| formula | functional | electron barrier [eV] |
|---|---|---|
| V(110)/Li2O(110) | ML-r2SCAN+rVV10 with HSE06 band edges | 2.40 |
| Na(110)/MgO(110) | ML-r2SCAN+rVV10 with HSE06 band edges | 2.39 |
| Rh(001)/Li2O(111) | ML-r2SCAN+rVV10 with HSE06 band edges | 4.39 |
| Bi(0001) on Sb2O3(100) (valentinite structure) | ML-r2SCAN+rVV10 with HSE06 band edges | 1.35 |
| W(110)/Ca-terminated CaSnO3(010) | ML-r2SCAN+rVV10 with HSE06 band edges | 0.04 |
| Sb(0001) on BeO(10−10) (wurtzite structure) | ML-r2SCAN+rVV10 with HSE06 band edges | 5.54 |
| Zr(0001) on ZrO2(110) (polar orthorhombic hafnia structure) | ML-r2SCAN+rVV10 with HSE06 band edges | 1.11 |
| RuAl(110)/LiTaO3(10−10) | ML-r2SCAN+rVV10 with HSE06 band edges | 1.41 |
| TiN(001) on CaTiO3(100) (orthorhombic perovskite structure) | ML-r2SCAN+rVV10 with HSE06 band edges | 0.07 |
| Bi(0001)/CaTiO3(001) | ML-r2SCAN+rVV10 with HSE06 band edges | 0.67 |
| CuAu(101) on Ga2O3(01−12) (corundum structure) | ML-r2SCAN+rVV10 with HSE06 band edges | 1.52 |
| Zn(0001) on HfO2(100) (polar orthorhombic hafnia structure) | ML-r2SCAN+rVV10 with HSE06 band edges | 1.45 |
| Sn(100) on Na2O(110) (antifluorite structure) | ML-r2SCAN+rVV10 with HSE06 band edges | 0.52 |
| Cu3Au(111)/rutile-structured TiO2(110) | ML-r2SCAN+rVV10 with HSE06 band edges | 0.50 |
| Sb(0001) on TiO2(001) (brookite structure) | ML-r2SCAN+rVV10 with HSE06 band edges | 0.69 |
| NiAl(110)/NaF(001) | ML-r2SCAN+rVV10 with HSE06 band edges | 3.32 |
| K(110)/bixbyite-structured In2O3(110) | ML-r2SCAN+rVV10 with HSE06 band edges | -0.56 |
| Nb(110)/Sc2O3(110) | ML-r2SCAN+rVV10 with HSE06 band edges | 1.50 |
| Rh(111)/Y2SiO5(001) | ML-r2SCAN+rVV10 with HSE06 band edges | 3.71 |
| Ta(110)/LaAlO3(10−10) | ML-r2SCAN+rVV10 with HSE06 band edges | 1.38 |
| CoAl(110) on Si2N2O(110) (sinoite structure) | ML-r2SCAN+rVV10 with HSE06 band edges | 4.08 |
| Mo(110) on Pb-ended PbTiO3(100) (tetragonal perovskite structure) | ML-r2SCAN+rVV10 with HSE06 band edges | 0.69 |
| V(110)/MgF2(100) | ML-r2SCAN+rVV10 with HSE06 band edges | 2.62 |
| Cr(110) on LiTaO3(11−20) (lithium niobate structure) | ML-r2SCAN+rVV10 with HSE06 band edges | 0.98 |
| Cu(111)/La2O3(0001) | ML-r2SCAN+rVV10 with HSE06 band edges | 2.28 |
| CuZn(110)/LaInO3(001) | ML-r2SCAN+rVV10 with HSE06 band edges | 1.60 |
| NiAl(110)/corundum-structured Al2O3(01−12) | ML-r2SCAN+rVV10 with HSE06 band edges | 3.91 |
| RuAl(110)/Ta2O5(111) | ML-r2SCAN+rVV10 with HSE06 band edges | 1.11 |
| Nb(110)/MgGa2O4(001) | ML-r2SCAN+rVV10 with HSE06 band edges | 0.85 |
| Cr(110)/BaF2(111) | ML-r2SCAN+rVV10 with HSE06 band edges | 2.44 |
| Pt(001) on Li3PO4(110) (lithiophosphate structure) | ML-r2SCAN+rVV10 with HSE06 band edges | 5.22 |
| Ru(0001)/CaO(001) | ML-r2SCAN+rVV10 with HSE06 band edges | 2.78 |